Estimated by a model fitted to DFT

Q: What does ML-r2SCAN+rVV10 give for I4/mcm Fe2B(101) on P21/m MoTe2(001)?
A: The work of separation (WoS) is 1.15 J/m2.

Q: What does ML-r2SCAN+rVV10 give for CsCl-type ThTe(110) on cubic LuS(100)?
A: The work of separation (WoS) is 1.5 J/m2.

Q: What does ML-r2SCAN+rVV10 give for hexagonal Hf(0001) on hexagonal Ti(0001)?
A: The work of separation (WoS) is 4.12 J/m2.

Task: estimate the ML-r2SCAN+rVV10 result for tetragonal TiAl(101) on CaFe2O4-type SrIn2O4(001) (remark: this method failed a lab check: work of separation).
Answer: work of separation (WoS) 2.42 J/m2

Q: What does ML-r2SCAN+rVV10 give for tetragonal Ni2B(110) on fcc Ac(111)?
A: The work of separation (WoS) is 4.14 J/m2.

Task: estimate the ML-r2SCAN+rVV10 result for rock-salt HgPo(100) on tetragonal MoO2(001).
Answer: work of separation (WoS) 1.29 J/m2

Q: What does ML-r2SCAN+rVV10 give for hexagonal Pt2B(0001) on rhombohedral BaTiF6(10-10) (remark: this method failed a lab check: work of separation)?
A: The work of separation (WoS) is 0.41 J/m2.

Task: estimate the ML-r2SCAN+rVV10 result for tetragonal Zr2Si(101) on tetragonal ZrO2(101) (remark: this method failed a lab check: work of separation).
Answer: work of separation (WoS) 1.61 J/m2

Task: estimate the ML-r2SCAN+rVV10 result for TiSi2(010) (Fddd) on AlB2-type YbSi2(11-20).
Answer: work of separation (WoS) 1.82 J/m2

Q: What does ML-r2SCAN+rVV10 give for monoclinic Ni3Sn4(20-1) on tetragonal CoPt(101)?
A: The work of separation (WoS) is 2.88 J/m2.

Q: What does ML-r2SCAN+rVV10 give for cubic Ir(111) on cubic Pd16S7(110)?
A: The work of separation (WoS) is 3.25 J/m2.

Task: estimate the ML-r2SCAN+rVV10 result for hexagonal CdSe(10-10) on rhombohedral Bi2Se3(0001).
Answer: work of separation (WoS) 0.31 J/m2